ML-DFT-r2SCAN gives intermetallic PaNiAg4 [#129] a bulk modulus of 118 GPa.
ML-r2SCAN+rVV10 predicts that titanium tin telluride (Ti3Sn3Te7) [#5] has a bulk modulus of 39 GPa.
ML-DFT-r2SCAN gives MgBeO2 [I-42d] a bulk modulus of 163 GPa.
ML-DFT-r2SCAN gives zinc niobium antimonide (Zn6NbSb2) [#189] a bulk modulus of 78 GPa.
ML-DFT-r2SCAN gives Cs5La4Si4O16F [#82] a bulk modulus of 81 GPa.
ML-DFT-r2SCAN predicts that potassium palladium boride (K2Pd6B3) [#147] has a bulk modulus of 67 GPa.
ML-DFT-r2SCAN predicts that SrCaTiSi2GeO10 [#8] has a bulk modulus of 129 GPa.
ML-DFT-r2SCAN predicts that NbMnN [Pmn21] has a bulk modulus of 184 GPa.
ML-DFT-r2SCAN gives intermetallic YAlMg2 [#129] a bulk modulus of 51 GPa.
ML-DFT-r2SCAN predicts that Y3Sc2Rh3 [Cmcm] has a bulk modulus of 84 GPa.
ML-DFT-r2SCAN gives Cs2Na3Y15Ir10O45 [P63/m] a bulk modulus of 123 GPa.
ML-DFT-r2SCAN predicts that intermetallic SnZrMoAu [#99] has a bulk modulus of 145 GPa.